These calculated values have been blurred a little, so none is exact

Si-I, (Sn_{Si}–Nᵢ) defect complex by approximate DFT-HSE06 => (0/+) defect level above the top of the valence band 0.31 eV
2H-AlN, (S_{N}–Y_{Al}) defect complex by approximate DFT-HSE06 => E_bind for S_{N}• + Y_{Al}× → (S_{N}–Y_{Al})• (energy released on pairing) -0.72 eV